Estimated by a model fitted to DFT

ML-predicted r²SCAN+rVV10 predicts that CaZn2As2(0001) [P-3m1] with a TaNi3(010) [Pmmn] overlayer (remark: this method failed a lab check: work of separation) has a work per unit area to separate the interface into two free surfaces of 2.6 J/m^2.

ML-predicted r²SCAN+rVV10 predicts that ZnO2H2(101) [P212121] with a Mo2C(010) [Pbcn] overlayer (remark: this method failed a lab check: work of separation) has a work per unit area to separate the interface into two free surfaces of 1.6 J/m^2.

ML-predicted r²SCAN+rVV10 gives Sb2S3(101) [Pnma] with a ScRh3(110) [Pm-3m] overlayer (remark: this method failed a lab check: work of separation) a work per unit area to separate the interface into two free surfaces of 2.53 J/m^2.

ML-predicted r²SCAN+rVV10 predicts that Ba2ZnAs2(110) [Ibam] with a Th3N4(0001) [R-3m] overlayer has a work per unit area to separate the interface into two free surfaces of 0.68 J/m^2.

ML-predicted r²SCAN+rVV10 predicts that YPt3(100) [Pm-3m] with a ScPd3(110) [Pm-3m] overlayer has a work per unit area to separate the interface into two free surfaces of 4.22 J/m^2.

ML-predicted r²SCAN+rVV10 predicts that P4/mmm TiAl(001) on Fm-3m NaI(110) (remark: this method failed a lab check: work of separation) has a work per unit area to separate the interface into two free surfaces of 0.72 J/m^2.

ML-predicted r²SCAN+rVV10 gives VNi3(101) [I4/mmm] with a TiAl3(001) [I4/mmm] overlayer a work per unit area to separate the interface into two free surfaces of 4.72 J/m^2.

ML-predicted r²SCAN+rVV10 gives SiC(100) [F-43m] with a BaAgP(10-10) [P63/mmc] overlayer a work per unit area to separate the interface into two free surfaces of 2.85 J/m^2.

ML-predicted r²SCAN+rVV10 predicts that FeS2(100) [Pa-3] with a MgWO4(010) [P2/c] overlayer has a work per unit area to separate the interface into two free surfaces of 0.34 J/m^2.

ML-predicted r²SCAN+rVV10 gives MgBe2N2(10-11) [P-3m1] with a ZnSnP2(100) [I-42d] overlayer a work per unit area to separate the interface into two free surfaces of 0.44 J/m^2.

ML-predicted r²SCAN+rVV10 predicts that SrTiO3(100) [Pm-3m] with a HfIr3(100) [Pm-3m] overlayer (remark: this method failed a lab check: work of separation) has a work per unit area to separate the interface into two free surfaces of 3.24 J/m^2.

ML-predicted r²SCAN+rVV10 predicts that BN(111)A [F-43m] with a Bi2Te3(0001) [R-3m] overlayer has a work per unit area to separate the interface into two free surfaces of 0.34 J/m^2.

ML-predicted r²SCAN+rVV10 gives Ba2ZrO4(110) [I4/mmm] with a FePd(101) [P4/mmm] overlayer (remark: this method failed a lab check: work of separation) a work per unit area to separate the interface into two free surfaces of 1.22 J/m^2.

ML-predicted r²SCAN+rVV10 gives ZnP2(001) [P43212] with a Sr3P4(110) [Fdd2] overlayer a work per unit area to separate the interface into two free surfaces of 0.81 J/m^2.

ML-predicted r²SCAN+rVV10 gives HoN(100) [Fm-3m] with a W(110) [Im-3m] overlayer (remark: this method failed a lab check: work of separation) a work per unit area to separate the interface into two free surfaces of 2.59 J/m^2.

ML-predicted r²SCAN+rVV10 predicts that Fm-3m Co2MnGa(110) on Pnnm RuAs2(010) (remark: this method failed a lab check: work of separation) has a work per unit area to separate the interface into two free surfaces of 2.76 J/m^2.

ML-predicted r²SCAN+rVV10 predicts that Si2N2O(100) [Cmc21] with a MgB9N(0001) [R-3m] overlayer has a work per unit area to separate the interface into two free surfaces of 2.67 J/m^2.

ML-predicted r²SCAN+rVV10 gives Pd2Si(10-10) [P-62m] with a MnSb(10-10) [P63/mmc] overlayer a work per unit area to separate the interface into two free surfaces of 2.04 J/m^2.

ML-predicted r²SCAN+rVV10 gives R-3m HgIn(01-12) on Fddd TiGe2(010) a work per unit area to separate the interface into two free surfaces of 1.32 J/m^2.

ML-predicted r²SCAN+rVV10 predicts that P6/mmm YCu5(10-10) on P4/mmm SrNb4O6(001) has a work per unit area to separate the interface into two free surfaces of 1.91 J/m^2.

ML-predicted r²SCAN+rVV10 gives BaAgP(10-10) [P63/mmc] with a TiO2(100) [P42/mnm] overlayer a work per unit area to separate the interface into two free surfaces of 0.54 J/m^2.

ML-predicted r²SCAN+rVV10 predicts that BAs(110) [F-43m] with a Mg(10-10) [P63/mmc] overlayer (remark: this method failed a lab check: work of separation) has a work per unit area to separate the interface into two free surfaces of 1.58 J/m^2.

ML-predicted r²SCAN+rVV10 predicts that Pbcn V2C(110) on Pnma Ca2Ge(001) (remark: this method failed a lab check: work of separation) has a work per unit area to separate the interface into two free surfaces of 2.35 J/m^2.

ML-predicted r²SCAN+rVV10 gives ScAuSn(110) [F-43m] with a LuNiSb(110) [F-43m] overlayer a work per unit area to separate the interface into two free surfaces of 3.3 J/m^2.